formula; symmetry; method; result
Li2Zn3Si2GeO11; C2/c, monoclinic; ML-r²SCAN; density 3.81 g/cm³
NaZnRhF6; P4_2nm, tetragonal; ML-r²SCAN; hole mass (in the ab plane) 15.6 m_e
Ca2BePt4Au; P4/mmm, tetragonal; ML-r²SCAN; permittivity at 633 nm (ε2) 20.6
Mn3Al2Ni5Sn8; P4/n, tetragonal; ML-r²SCAN; magnetisation 0.018 T